Surrogate-model predictions

Q: What does estimated r2SCAN give for Bi_i diffusion in monoclinic aluminum(III) oxide [No. 12] (θ-phase, q = +5)?
A: The migration barrier is 2.45 eV.

Task: estimate the ML-predicted r2SCAN result for vacancy-assisted diffusion of substitutional La on Si sites in cubic carborundum [No. 216] (3C, q = +3).
Answer: migration barrier 5.79 eV